* Co(0001) deposited on Ga-ended Ti₂GaC(0001) (211 MAX structure): ML-r2SCAN+rVV10 (remark: this method failed a lab check) work of separation 3.69 J/m²
* Rh(001) deposited on ZnTiO₃(0001) (ilmenite structure): ML-r2SCAN+rVV10 (remark: this method failed a lab check) work of separation 1.43 J/m²
* Zn(0001) deposited on SnO₂(100) (rutile structure): ML-r2SCAN+rVV10 (remark: this method failed a lab check) work of separation 0.72 J/m²
* Pt(111) on Ti2N(101) (anti-rutile structure): ML-r2SCAN+rVV10 (remark: this method failed a lab check) work of separation 4.48 J/m²
* Au(001) on NbN(001) (rock salt structure): ML-r2SCAN+rVV10 (remark: this method failed a lab check) work of separation 2.05 J/m²
* Cu₃Au(111) deposited on V₂C(111) (ζ-Fe2N structure): ML-r2SCAN+rVV10 (remark: this method failed a lab check) work of separation 3.02 J/m²
* TiAl(101) deposited on Y₂SiO₅(1̄11) (X2 oxyorthosilicate structure): ML-r2SCAN+rVV10 (remark: this method failed a lab check) work of separation 1.40 J/m²
* CoAl(110) deposited on YVO₄(100) (zircon structure): ML-r2SCAN+rVV10 (remark: this method failed a lab check) work of separation 0.92 J/m²
* Rh(111) deposited on TaN-ended Ta₂N(112̄1) (ε-Fe2N structure): ML-r2SCAN+rVV10 (remark: this method failed a lab check) work of separation 5.09 J/m²
* CuZn(110) deposited on SrF₂(111) (fluorite structure): ML-r2SCAN+rVV10 (remark: this method failed a lab check) work of separation 0.40 J/m²
* TiN(001) deposited on LaPO₄(001) (monazite structure): ML-r2SCAN+rVV10 (remark: this method failed a lab check) work of separation 0.82 J/m²
* Cu₃Au(111) deposited on Si₂N₂O(010) (sinoite structure): ML-r2SCAN+rVV10 (remark: this method failed a lab check) work of separation 1.65 J/m²
* Pb(111) on Ta2C(01−12) (anti-CdI2 structure): ML-r2SCAN+rVV10 (remark: this method failed a lab check) work of separation 2.30 J/m²
* Mo(110) deposited on HfSi(210) (FeB structure): ML-r2SCAN+rVV10 (remark: this method failed a lab check) work of separation 4.09 J/m²
* Zn(0001) on MoB2(10−14) (rhombohedral MoB2 structure): ML-r2SCAN+rVV10 (remark: this method failed a lab check) work of separation 2.09 J/m²
* Au(111) deposited on TiSi(210) (FeB structure): ML-r2SCAN+rVV10 (remark: this method failed a lab check) work of separation 2.51 J/m²